Machine-learning estimates, not calculations

Calculations on Co migration by the interstitial mechanism in ZnTe (F-43m) (zinc-blende, charge +3) with ML-predicted hybrid DFT (HSE06) yield a migration barrier of 0.9 eV. Calculations on migration of the Re(B)–V(B) pair in zinc-blende BAs (F-43m, no. 216) (charge state -1) with estimated DFT (r2SCAN) yield a migration barrier of 3.61 eV. With ML-estimated DFT (r2SCAN), we obtain for Ti migration by the vacancy mechanism in ZrO2 (P42/nmc) (tetragonal, on Zr's site, paired with a vacancy of Zr, charge -4) a migration barrier of 2.94 eV. With ML-estimated DFT (r2SCAN), we obtain for S(i) migration in corundum Al2O3 (R-3c, no. 167) (charge state 0) a migration barrier of 1.5 eV.